(011) B1 Hf1 Mg1 N3 surface [Cmcm]
functional: ML-r²SCAN
valence band maximum below the vacuum level: 5.09 eV

As2 K2 Li1 Sc1 [Cmc2_1]
functional: ML-r2SCAN+rVV10
formation enthalpy: -0.95 eV per atom

amorphous As63La37 oxide
functional: an ML model of a learned potential
density: 4.72 g/cm3

P2_1/c ZrO2 (110) covered by Imma BaAg2 (011)
functional: ML-r2SCAN+rVV10
remark: this method failed a lab check
work of interfacial separation: 1.01 J m⁻²